Learned estimates of DFT results for known or invented materials

ML-r2SCAN run on LuTiO3Cl (space group C2/m) finished: valence-band hole effective mass = 3.6 m_0
ML-r2SCAN with HSE06 band edges run on ZnO(10-10) with a Hf2Si overlayer (remark: this method failed a lab check) finished: electron injection barrier = -0.25 eV
ML-r2SCAN run on tetragonal C11H9N3O (space group I-4) (remark: without LO-TO splitting) finished: highest phonon wavenumber at q = 0 (without LO–TO splitting) = 3300 cm^-1
ML-r2SCAN+U run on LaBi3O4Cl4 (space group Amm2) finished: predicted band-gap energy = 3.17 eV
ML-r2SCAN run on Mo3Si on GaP(001) finished: interfacial energy per unit area (γ_int) = 1.27 J/m2
ML-r2SCAN+rVV10 run on CoCl2 bilayer (remark: this method failed a lab check) finished: work of adhesion (Wad) = 0.207 J/m2
ML-r2SCAN run on orthorhombic Ag2SiS3 (space group Fmm2) finished: predicted band-gap energy = 1.56 eV
ML-r2SCAN+rVV10 run on triclinic Si10H7BrN2O2 (space group P-1) finished: predicted band-gap energy = 2.18 eV
ML-r2SCAN+rVV10 run on monoclinic Cu2SiS3 (space group P21/c), temperature: 300 finished: isotopically pure average lattice thermal conductivity at 300 K (r2SCAN, BTE) = 1.78 W m-1 K-1
ML-r2SCAN+rVV10 run on amorphous Al–Si–Y–B–O–N (20.3 at.% Al, 12.9 at.% Si, 3.1 at.% Y, 2.7 at.% B, 52.4 at.% O and 8.5 at.% N) (remark: a learned potential made the glass) finished: energy of formation from the elements = -2.83 eV atom⁻¹
ML-r2SCAN+rVV10 with HSE06 band edges run on Y5Si3(10-10)/SrAl4O7(110) contact (remark: this method failed a lab check) finished: electron injection barrier = 0.90 eV
ML-RPBE run on monoclinic NiSn (100) surface (space group C2/m) finished: RPBE adsorption energy of O = 0.82 eV
ML-r2SCAN run on trigonal Tc4PtGe3 (space group P-31m) finished: G-modulus = 73 GPa
ML-r2SCAN+rVV10 run on CoSi2(111)/arsenene monolayer contact finished: rigid work of separation = 0.79 J/m2
ML-r2SCAN run on cubic Cu (space group Fm-3m), dilute Ge solute finished: impurity solution energy relative to its pure element = 0.05 eV
ML-HSE06 run on amorphous Mg56Sr25Si19 oxynitride with 21% N (remark: a learned potential made the glass) finished: predicted bandgap with tail states = 3.37 eV